A machine-learned model estimated all of the following values to approximate the stated functional; they are not calculations or measurements. Some random noise has been added.

Note on one F atom in an interstitial position adjacent to the O_Ge substitutional defect in SiGe (F-43m): binding energy (energy released when two neutral defects form a neutral pair) with ML-estimated HSE06 is about 2.5 eV.
We consider substitutional Sb on the O site paired with the Ti interstitial at nearest-neighbour distance in rutile GeO2, for which the ML-estimated HSE06 defect binding energy (pair and separate parts all uncharged, positive means bound) is 0.48 eV.
If you need the defect binding energy (pair and separate parts all uncharged, positive means bound) for an interstitial O atom and a single Hf interstitial in adjacent positions in the zinc-blende AlAs lattice, ML-estimated HSE06 gives 2.73 eV.
Note that the ML-estimated r2SCAN interface segregation energy (referenced to the dopant inside the semiconductor, negative if the best interface site attracts it) for an interstitial Ag atom at the junction of Yb3Si5 and Ge(001) (remark: an idealized interface) is -1.2 eV.
System: a complex of Be substituting for Ti and substitutional Cu on the Sr site at nearest-neighbour separation in tetragonal SrTiO3 (remark: all defects neutral); functional: ML-estimated HSE06; pairwise binding energy: about 0.03 eV.
When Ag(001) on WO2(111) (tugarinovite structure) with 10.9 atoms/nm² of N between them (remark: not checked against measurements) is treated with ML-estimated r2SCAN, the interfacial work of separation (both surfaces relaxed, impurity retained by the one that binds it more strongly) is 0.7 J/m2.
When SiGe with an interstitial Sc atom sitting right next to Be on the Ge sublattice (remark: all defects neutral) is treated with ML-estimated HSE06, the pairwise binding energy is about 2.7 eV.
ML-estimated r2SCAN predicts the interfacial segregation energy (energy at the preferred interface site, taking the semiconductor interior as zero) for C at an interstitial site placed at the amorphous Nb2O5-on-Si(001) interface (remark: an idealized interface; a learned potential made the glass) to be -2.2 eV.
The ML-estimated HSE06 result for the pair binding energy (energy of the isolated neutral defects minus that of the neutral pair) of SiGe, ordered as zinc blende (the real alloy is random) with the Ta-on-Si substitution sitting right next to the Al interstitial is 1.3 eV.
The ML-estimated HSE06 neutral-interstitial binding energy for the complex formed when one O atom in an interstitial position joins a vacancy decorated with two P on adjacent substitutional sites in silicon is about 2.44 eV.
Using ML-estimated r2SCAN, we find that the interface segregation energy (lowest-energy interface site minus semiconductor bulk site) for N on the Si sublattice located at the Si(001)/NiGe (MnP type) boundary (remark: an idealized interface) is -2.1 eV.
The ML-estimated r2SCAN value of the dopant segregation energy for interstitial Zr in the interfacial region of TaPt2/Si(001) (remark: an idealized interface) is -2.37 eV.
ML-estimated r2SCAN predicts the relaxed interfacial work of separation for an overlayer of La(111) on MnP-type PdSi(011) with Mg at a coverage of 0.40 ML at the buried interface (remark: not checked against measurements) to be about 2.25 J/m².
